ML-DFT-r2SCAN predicts that CdF6Hf(100) (space group Fm-3m) has an ionization potential of 9.90 eV.
ML-DFT-r2SCAN gives As2Ni7Ta (space group I4/mmm) an estimated band gap of 0.00 eV.
ML-DFT-r2SCAN gives the (110) surface of Cs2SrPuO6 (space group Fm-3m) a surface energy of 0.57 J/m2.
ML-DFT-r2SCAN gives BiNbO4 (space group P2/c) (at 300 K) an isotopically pure lattice thermal conductivity of 2.45 W/(m K).
ML-r²SCAN with HSE06 band edges predicts that Zr3Cu4Si2 on InGaP2(001) (remark: this method failed a lab check) has an electron barrier of 0.75 eV.
ML-DFT-r2SCAN predicts that MnScZn4 (space group P4/mmm) has a shear modulus of 41.7 GPa.
ML-DFT-r2SCAN predicts that the interchange of one Mg atom and one Ru atom in Br7Mg2Ru2 (space group Fd-3m) (charge: 0) has an energy to exchange two nearby atoms of 1.38 eV.
ML-r²SCAN+U+rVV10 gives NiO4Re2S8Sr4 (space group P-1) a shear modulus of 20.7 GPa.